Q: What does ML-r2SCAN give for cubic titanium manganese nitride (Ti3MnN) [Pm-3m, #221]?
A: The cohesive energy is 5.24 eV/atom.

Task: estimate the ML-r2SCAN result for YMn4Ru5 [P4/mmm].
Answer: reflectance (633 nm) 58.6 %

Q: What does ML-r²SCAN shifted to the HSE06 gap give for orthorhombic lanthanum gold selenide (LaAuSe3) [Pbcm, #57]?
A: The efficiency of an ideal solar cell 0.5 μm thick by direct absorption is 22.0 %.

Q: What does ML-r2SCAN give for HfNbGaC [P-3m1]?
A: The unscreened plasma energy of free electrons is 3.23 eV.

Task: estimate the ML-r²SCAN+rVV10 with HSE06 band edges result for hexagonal Ta2GaC (0001) deposited on cubic InP (110), fit 2 (remark: this method failed a lab check).
Answer: hole barrier 1.25 eV

Task: estimate the ML-r2SCAN result for monoclinic Sr4Ti3Cu2Ag6GeO16 [Cm, #8].
Answer: highest phonon frequency 843 cm-1

Task: estimate the ML-r2SCAN result for cubic zinc manganese titanium telluride (ZnMnTiTe4) [Pm-3m, #221].
Answer: longitudinal sound speed 3.80 km/s

Task: estimate the ML-r2SCAN result for rhombohedral Zr-Zn-In compound Zr6ZnIn2 [R3m, #160].
Answer: mean sound speed 2.80 km/s